* a-Si0.6Sn0.4O2/InAlAs2 gate stack: ML-r2SCAN with hybrid band edges (remark: a learned potential made the glass; this method failed a lab check) conduction-band offset ΔEc (insulator minus the semiconductor) 0.52 eV
* amorphous B2Hf2O7 on Ge: ML-r2SCAN with hybrid band edges (remark: a learned potential made the glass; this method failed a lab check) conduction-band offset ΔEc (insulator minus the semiconductor) 3.33 eV
* a-Al0.6Y0.4O1.5/monolayer molybdenum disulfide gate stack: ML-r2SCAN with hybrid band edges (remark: a learned potential made the glass; this method failed a lab check) conduction-band offset ΔEc (insulator minus the semiconductor) 2.95 eV
* a-Al0.5Ca0.5O0.76N0.33/4H-SiC gate stack: ML-r2SCAN with hybrid band edges (remark: a learned potential made the glass; this method failed a lab check) conduction-band offset ΔEc (insulator minus the semiconductor) 0.00 eV
* amorphous Ba0.8Nb0.2O1.3 on monolayer MoTe2: ML-r2SCAN with hybrid band edges (remark: a learned potential made the glass; this method failed a lab check) conduction-band offset ΔEc (insulator minus the semiconductor) 2.67 eV
* amorphous Y0.9Ga0.1O1.5 on GaN: ML-r2SCAN with hybrid band edges (remark: a learned potential made the glass; this method failed a lab check) conduction-band offset ΔEc (insulator minus the semiconductor) 1.30 eV
* a-Ta2Hf2O9/4H-SiC gate stack: ML-r2SCAN with hybrid band edges (remark: a learned potential made the glass; this method failed a lab check) conduction-band offset ΔEc (insulator minus the semiconductor) 0.52 eV
* a-Cd0.7Al0.3O1.15/InGaAs2 gate stack: ML-r2SCAN with hybrid band edges (remark: a learned potential made the glass; this method failed a lab check) conduction-band offset ΔEc (insulator minus the semiconductor) 0.07 eV
* amorphous Tm0.8La0.2O1.5 on GaN: ML-r2SCAN with hybrid band edges (remark: a learned potential made the glass; this method failed a lab check; 4f levels left out) conduction-band offset ΔEc (insulator minus the semiconductor) 1.51 eV
* a-Hf0.9La0.1S1.95/4H-SiC gate stack: ML-r2SCAN with hybrid band edges (remark: a learned potential made the glass; this method failed a lab check) conduction-band offset ΔEc (insulator minus the semiconductor) 0.25 eV
* a-In0.7Lu0.3O0.91N0.39/4H-SiC gate stack: ML-r2SCAN with hybrid band edges (remark: a learned potential made the glass; this method failed a lab check) conduction-band offset ΔEc (insulator minus the semiconductor) -1.85 eV
* a-ScTaO4/gallium arsenide gate stack: ML-r2SCAN with hybrid band edges (remark: a learned potential made the glass; this method failed a lab check) conduction-band offset ΔEc (insulator minus the semiconductor) 1.59 eV
* a-Sc0.6P0.4O1.9/gallium nitride gate stack: ML-r2SCAN with hybrid band edges (remark: a learned potential made the glass; this method failed a lab check) conduction-band offset ΔEc (insulator minus the semiconductor) 3.14 eV
* a-Hf0.6Y0.4O1.8/monolayer molybdenum ditelluride gate stack: ML-r2SCAN with hybrid band edges (remark: a learned potential made the glass; this method failed a lab check) conduction-band offset ΔEc (insulator minus the semiconductor) 2.32 eV
* a-Tm0.8Y0.2O1.5/4H-SiC gate stack: ML-r2SCAN with hybrid band edges (remark: a learned potential made the glass; this method failed a lab check; 4f levels left out) conduction-band offset ΔEc (insulator minus the semiconductor) -0.06 eV
* a-Si0.8Th0.2O1.22N0.52/4H-SiC gate stack: ML-r2SCAN with hybrid band edges (remark: a learned potential made the glass; this method failed a lab check) conduction-band offset ΔEc (insulator minus the semiconductor) 2.03 eV
* a-Ti0.9Hf0.1O2/monolayer molybdenum disulfide gate stack: ML-r2SCAN with hybrid band edges (remark: a learned potential made the glass; this method failed a lab check) conduction-band offset ΔEc (insulator minus the semiconductor) 0.50 eV
* amorphous In2O3 on Ge: ML-r2SCAN with hybrid band edges (remark: a learned potential made the glass; this method failed a lab check) conduction-band offset ΔEc (insulator minus the semiconductor) -0.86 eV
* a-Si0.9B0.1O0.43N1.01/gallium nitride gate stack: ML-r2SCAN with hybrid band edges (remark: a learned potential made the glass; this method failed a lab check) conduction-band offset ΔEc (insulator minus the semiconductor) 2.76 eV
* a-Sc0.7Zr0.3O1.65/monolayer tungsten diselenide gate stack: ML-r2SCAN with hybrid band edges (remark: a learned potential made the glass; this method failed a lab check) conduction-band offset ΔEc (insulator minus the semiconductor) 1.75 eV
* a-Zr0.8Mg0.2O1.54N0.17/silicon gate stack: ML-r2SCAN with hybrid band edges (remark: a learned potential made the glass; this method failed a lab check) conduction-band offset ΔEc (insulator minus the semiconductor) 1.10 eV
* a-Ta0.9Sc0.1O2.4/SiGe gate stack: ML-r2SCAN with hybrid band edges (remark: a learned potential made the glass; this method failed a lab check) conduction-band offset ΔEc (insulator minus the semiconductor) 1.04 eV
* a-BeGeO3/gallium nitride gate stack: ML-r2SCAN with hybrid band edges (remark: a learned potential made the glass; this method failed a lab check) conduction-band offset ΔEc (insulator minus the semiconductor) 1.71 eV
* a-Be0.6Sr0.4O/gallium nitride gate stack: ML-r2SCAN with hybrid band edges (remark: a learned potential made the glass; this method failed a lab check) conduction-band offset ΔEc (insulator minus the semiconductor) 1.82 eV